Machine-learning estimates, not calculations

hexagonal Zr(10-10) on top of B2 TiRe(110)
functional: ML-estimated r2SCAN+rVV10
work of separation: 4.6 J/m²

enargite Cu3AsS4(010) on top of rhombohedral KSmS2(0001)
functional: ML-estimated r2SCAN+rVV10
work of separation: 0.3 J/m²

Ta(110) on YTaO4(−111) (M′-fergusonite structure)
functional: ML-estimated r2SCAN+rVV10
remark: this method failed a lab check: a work of adhesion's change between two substrates
work of separation: 2 J/m²

P21/m Nb2Se3(10-1) on Pm-3m ScPd3(110)
functional: ML-estimated r2SCAN+rVV10
work of separation: 1.6 J/m²

cubic ZrIr3(111) on top of hexagonal Ti2GaC(0001)
functional: ML-estimated r2SCAN+rVV10
work of separation: 5.5 J/m²

cubic PrN(100) on top of TiO2(100) [P42/mnm]
functional: ML-estimated r2SCAN+rVV10
work of separation: 0.9 J/m²

cubic CoSi2(110) on top of L12 ScRh3(110)
functional: ML-estimated r2SCAN+rVV10
work of separation: 4.4 J/m²

cubic MgAl2O4(111) on top of rhombohedral Al4C3(0001)
functional: ML-estimated r2SCAN+rVV10
work of separation: 1.9 J/m²